Predictions of a model fitted to DFT for materials that may not exist (not calculations):

[ML-GGA-PBEsol] Nb₂Te (#129): B0 = 67 GPa
[ML-r2SCAN meta-GGA] Al₃HfIn₂ (#123): B0 = 85 GPa
[ML-r2SCAN meta-GGA] Zn₄Bi₄ScLa (#123): B0 = 54 GPa
[ML-r2SCAN meta-GGA] YPd4Ge2Al (C2): B0 = 133 GPa
[ML-r2SCAN meta-GGA] SnPt₆Sc (#123): B0 = 221 GPa
[ML-r2SCAN+rVV10] Zr₂Sb₂H (#115): B0 = 101 GPa
[ML-r2SCAN meta-GGA] LiMn3O6 (C2/m): B0 = 85 GPa
[ML-r2SCAN meta-GGA] ScMnTePt (#10): B0 = 72 GPa
[ML-r2SCAN meta-GGA] Cu₂AgSiSe₄ (#121): B0 = 69 GPa
[ML-r2SCAN meta-GGA] Ni₂Mn (#141): B0 = 175 GPa
[ML-r2SCAN meta-GGA] Rb3(O2)2 (Fdd2): B0 = 22.5 GPa
[ML-r2SCAN meta-GGA] LiSi₂N₃ (#36): B0 = 175 GPa
[ML-r2SCAN meta-GGA] Pu₄Co₄ThZr (#123): B0 = 83 GPa
[ML-r2SCAN+rVV10] Gd₁₀PH₂₄C₂₃IO₃ (#2): B0 = 48.2 GPa
[ML-r2SCAN meta-GGA] Au₂Pt₁₀Ag₃Sr₃Ba (#10): B0 = 126 GPa
[ML-r2SCAN meta-GGA] Ag₆Zn₁₅Al₃Er (#194): B0 = 98 GPa
[ML-r2SCAN+U] Mo₂Cr₂AgF₁₅ (#182): B0 = 35.8 GPa
[ML-r2SCAN meta-GGA] Rb2HgSnSe2S2 (P-1): B0 = 16.4 GPa
[ML-r2SCAN+U] CoTa3(PO4)6 (P1): B0 = 60 GPa
[ML-r2SCAN meta-GGA] Ni2In-type strontium hydride: B0 = 39.0 GPa
[ML-r2SCAN meta-GGA] NbTa₄C₄ (#87): B0 = 278 GPa
[ML-r2SCAN meta-GGA] Mn₄AsPo₃ (#187): B0 = 44.4 GPa
[ML-r2SCAN+rVV10] MgScInBr6 (P312): B0 = 17.7 GPa
[ML-r2SCAN+U] NiCeTeO₆ (#102): B0 = 161 GPa